Estimates, from a fitted model

Columns: ML-estimated Debye temperature [kelvin]; ML-estimated volume per atom [Å³]; ML-estimated shear modulus [GPa]; ML-estimated linear thermal expansivity [10⁻⁶/K]; ML-estimated thermal conductivity κ [W/mK]
Fe0.84Ni0.16 = 430 11.88 68 11.1 69
ErIrBi = 200 22.5 46.7 10.1 4.05
Ba2Cu2Cr(SeO)2 = 240 18.40 36.6 14.3 1.56
ScWSn4 = 260 21.5 53 13.0 12.7
In2.66Pd4.94Pt0.06B2 = 250 14.56 44.9 13.0 32.5
InCr5O8 = 550 10.51 78 7.0 5.1
Ti0.88V0.12 = 330 17.13 38.2 9.6 12.9
LuMgAu4 = 200 18.30 42.3 15.3 37.4
Hg0.85Ba0.15 = 110 26.3 11.5 29.0 10.2
Ba3Co2O6 = 300 15.59 40.9 12.7 1.66
YTaGaCoNi3 = 330 14.68 61 11.2 17.8
ordered Ba0.5Sr0.5Se0.5Te0.5 = 200 36.2 22.3 14.8 2.58
LaHfO2 [Amm2, No. 38] = 350 15.32 72 9.8 6.8
La2GaCo9 = 280 14.99 39.1 11.0 9.8
Bi0.26Sb0.74 = 170 31.8 19.1 11.9 9.6
HfZn4Si3 = 380 16.00 59 13.2 21.5
Co0.64Al1.36 = 590 13.61 83 12.5 30.0
Ge12S4Si = 270 22.3 24.5 11.5 3.29
GdRh3C0.63B0.37 = 310 14.31 71 8.0 10.0
CdTaSb2N2 = 240 18.29 39.9 9.0 3.50
BaCaSn = 200 37.8 17.5 17.6 1.06
LiLaSe2 = 240 25.0 24.2 17.4 1.71
Ta0.99Co0.01 = 250 18.06 67 6.7 49.7
SmNi10B2 = 420 11.30 80 10.5 22.0
ZrPd2Al0.94In0.06 = 190 16.38 25.9 13.8 9.5
Lu1.65Ni4.2Fe16.8B6 = 460 10.95 89 10.6 8.4
Tb6Bi2Os = 190 27.6 30.8 11.9 1.52
Ni2CO4 = 580 9.39 69 12.3 5.8
ClSn = 160 29.1 9.1 29.2 4.79
BaGe2(BO4)2 = 460 12.37 47.9 8.7 3.42
Ba2S = 150 42.6 9.5 23.6 7.2
NaAl2Ge2 = 300 21.1 23.9 19.3 4.37